Machine-learning estimates, not calculations

monoclinic HfO2 in P21/c, interstitial F next to interstitial N
functional: ML-estimated DFT-HSE06
binding energy (positive if they attract) (between neutral defects): 2.26 eV